Neural-network predictions for possibly hypothetical materials

formula  space group  system  theory  remark  IP [eV]
Cd3TeSe2  Cc  (010) surface  ML-r2SCAN+rVV10  -  5.81
ordered AgGa0.5Al0.5O2  P2/c  (100) facet  ML-r²SCAN  -  5.20
Er2TeO6  P1  (1-11) surface  ML-r²SCAN  4f levels left out  6.50
DyPaO4  P4/mmm  (101) facet  ML-r²SCAN  4f levels left out  6.51
Au2SiSe3  P21/c  (100) facet  ML-r²SCAN  -  5.77
magnesium tungstate  P-1  (001) facet  ML-r²SCAN  -  8.02
C2H6ClNO4S2  P21/c  (010) facet  ML-r2SCAN+rVV10  -  6.97
LiAcZr2N4  Cmcm  (010) facet  ML-r²SCAN  -  3.18